{"compound": "Bi4ReSi5O18", "space_group": "P1, triclinic", "method": "ML-r2SCAN meta-GGA", "K_0 [GPa]": 56}
{"compound": "non-crystalline lead barium germanium oxide (Ba/(Pb+Ba+Ge) = 0.34, Ge/(Pb+Ba+Ge) = 0.14)", "method": "ML-r2SCAN meta-GGA", "remark": "a learned potential made the glass", "static relative permittivity ε_r": 15.0}
{"compound": "non-crystalline Se-Al-Te (28 at.% Al and 6 at.% Te, balance Se)", "method": "ML-r²SCAN+rVV10", "remark": "a learned potential made the glass", "dens. [g cm⁻³]": 4.10}
{"compound": "non-crystalline Te-Sn (7 at.% Sn, balance Te)", "method": "ML-r²SCAN+rVV10", "remark": "a learned potential made the glass", "E [GPa]": 20.5}
{"compound": "Y3RuBr4", "space_group": "P21/m", "system": "(111) surface", "method": "ML-r²SCAN+rVV10", "specific surface energy [J m-2]": 0.24}
{"compound": "IrV3O9", "space_group": "C2/c, monoclinic", "system": "(11-1) surface plane", "method": "ML-r2SCAN meta-GGA", "r2SCAN-calculated sulfur adsorption energy ΔE_S [eV]": -0.45}
{"compound": "HgSe", "space_group": "F-43m, cubic", "system": "migration of the Hg interstitial, ion charge: 2, path: the easiest", "method": "ML-HSE06 on a learned potential's paths", "barrier height for migration [eV]": 0.32}
{"compound": "LuTa3Pd3Cl18", "space_group": "C222", "method": "ML-r²SCAN+rVV10", "hole effective mass m_p* [mₑ]": 4.7}
{"compound": "In0.25Al0.25Ga0.5As/Cd0.3125Mg0.6875S on GaAs(001)", "method": "ML-HSE06+SOC", "remark": "this method failed a lab check", "barrier height for electrons going from In0.25Al0.25Ga0.5As to Cd0.3125Mg0.6875S [eV]": 0.02}
{"compound": "InxGa1−xAs (x = 0.75)/Zn0.3125Mg0.6875S0.5Se0.5 heterostructure, coherently strained to (001)-oriented ZnS0.125Se0.875", "method": "ML-HSE06+SOC", "remark": "this method failed a lab check", "barrier height for electrons going from In0.75Ga0.25As to Zn0.3125Mg0.6875S0.5Se0.5 [eV]": 0.92}
{"compound": "ScPd7As2", "space_group": "I4/mmm, tetragonal", "method": "ML-r²SCAN, quasi-harmonic to first order", "α_V/3 at room temperature (r2SCAN) [ppm/K]": 12.4}
{"compound": "Sr4AtO6", "space_group": "R-3c, rhombohedral", "system": "Sr vacancy (V_{Sr}) diffusion, ion charge: 2, path: the easiest", "method": "ML-HSE06 on a learned potential's paths", "barrier height for migration [eV]": 1.30}
{"compound": "MgxZn1−xO (x = 0.125)/Mg0.1875Cd0.125Zn0.6875O heterostructure, coherently strained to (0001)-oriented GaN", "method": "ML-HSE06+SOC", "remark": "this method failed a lab check", "barrier height for holes going from Mg0.125Zn0.875O to Mg0.1875Cd0.125Zn0.6875O [eV]": 0.03}
{"compound": "Ca4Mn9Te2PBr21", "space_group": "Pnnm, orthorhombic", "method": "ML-r²SCAN+rVV10", "predicted band gap [eV]": 1.25}
{"compound": "Mg2Ti9Zn4O24", "space_group": "Pmn2_1, orthorhombic", "system": "N_{O}", "method": "ML-DD-RSH-CAM", "remark": "further charges may be stable", "E(0/-) - E_VBM [eV]": 2.44}
{"compound": "LiZnP", "space_group": "Pnma, orthorhombic", "system": "(001) surface plane, from the bulk band edges", "method": "ML-r2SCAN meta-GGA", "ionization potential (IP) [eV]": 3.74}